compound	space group	theory	plasma frequency [eV]
Y3PdPt2	Cmmm, No. 65	ML-r2SCAN meta-GGA	6.12
Ba9Sr3CuAu2	P4/mmm, No. 123	ML-r2SCAN meta-GGA	1.81
Li2Sc9Zn4Pt9	P6_3/mcm, No. 193	ML-r2SCAN meta-GGA	2.54
Sr3Al2Ge2	Immm, No. 71	ML-r2SCAN meta-GGA	2.34
GdIrGa5	P4/mmm, No. 123	ML-r2SCAN meta-GGA	4.69
Dy5In2As	I4/mcm	ML-r2SCAN meta-GGA	2.01
MnPd4Ag	Pmmm, No. 47	ML-r2SCAN meta-GGA	4.58
HfCu4Si2	P4_2/mnm, No. 136	ML-r2SCAN meta-GGA	4.09